Formula, Symmetry, Method, Average interband dielectric loss factor ε″ over the 800–2500 nm band
Ti2AlZnPd4, Fm-3m, ML-DFT-r2SCAN, 31.1
RhAg3Si2, P-4m2, ML-DFT-r2SCAN, 30.7
La3ZnCrGe4Rh2, R3m, ML-DFT-r2SCAN, 29.2
Rh3Sn4, C2/m, ML-DFT-r2SCAN, 27.7
CaIr3, Cmcm, ML-DFT-r2SCAN, 49.0
GdCu, P6_3/mmc, ML-r2SCAN+rVV10, 43.2
La2Ir3Sb4, Fmmm, ML-DFT-r2SCAN, 20.1
Sr2La4In3Ge12Pt9, Pm, ML-DFT-r2SCAN, 27.9
Au2GeSn4, C2/m, ML-DFT-r2SCAN, 63.1
Sr4CoBi, C2/m, ML-DFT-r2SCAN, 15.6
DyTaNbGe2, I-4m2, ML-DFT-r2SCAN, 24.5
YPt4Cu2, I4/mmm, ML-DFT-r2SCAN, 43.7
Ir4Pd2Pt9, R-3m, ML-DFT-r2SCAN, 83.1
LaSn2Si, P4/mmm, ML-DFT-r2SCAN, 47.2
Zn4Ge3SbPt4, P2/m, ML-DFT-r2SCAN, 40.8
UFeB5, P4/mmm, ML-DFT-r2SCAN, 37.2
LaMgSn3, P-4m2, ML-DFT-r2SCAN, 41.4
MnCuFeP, F-43m, ML-DFT-r2SCAN, 29.2
La4Ni5Cu, P4/mmm, ML-DFT-r2SCAN, 34.9
TiGaCoSn, Pm-3m, ML-DFT-r2SCAN, 32.6
Zr4Ti4MoAs, P-3m1, ML-DFT-r2SCAN, 48.8
V3PtC, Imma, ML-DFT-r2SCAN, 43.1
NdRuAl, Pnma, ML-DFT-r2SCAN, 41.6
Sc2Pt2Ag, P4/mbm, ML-DFT-r2SCAN, 40.4